Estimated by a model fitted to DFT

At the ML-estimated r²SCAN+rVV10 level, Sn(110) grown on ZrH2(101) shows a work of separation of 1.54 J m-2.